These calculated values have been blurred a little, so none is exact.

The complex binding energy for neutral pair from neutral constituents (positive if bound) obtained with approximate hybrid DFT (HSE06) for Sn on In's site next to a vacancy of O in bixbyite In2O3 (Ia-3) is 0.18 eV.
When Imma SiB3(100) on P42/mnm FeGa3(001) is treated with approximate r2SCAN+rVV10 with HSE06 band edges, the valence band lineup (SiB3 measured from FeGa3) is -0.62 eV.
With exchange and correlation described by approximate r2SCAN+rVV10, the W_sep for CuPd(110) on V2C(111) is about 3.49 J/m².
Entry for SnSe2 monolayer supported on 1T-TaSe2: approximate r2SCAN+rVV10 Wad (unrelaxed) = about 1.06 J/m².
The entry for C2/c Al2Ge2O7(100) on C2/c Lu2SiO5(11-1) records the approximate r2SCAN+rVV10 with HSE06 band edges conduction band lineup (Al2Ge2O7 measured from Lu2SiO5) as about -2.1 eV.
The table lists the approximate r2SCAN+rVV10 with HSE06 band edges valence band lineup (CaCN2 measured from InP) for InP(110) [F-43m] covered by CaCN2(11-20) [R-3m] as -0.69 eV.
For a (10-15) grain boundary in Ru with C in hole 2 and C for its roomy atom and S for its tight atom, the grain boundary segregation energy per defect expected from approximate DFT (r2SCAN) is about -1.08 eV.
The table lists the approximate r2SCAN (Ansatz, on a learned potential's structure, grain ang: 18, mesh ang: 32, relaxed ang: 12) grain boundary segregation energy per defect for a Σ19(331) rhodium grain boundary containing an interstitial sulfur impurity at site 1 as about -1.64 eV.
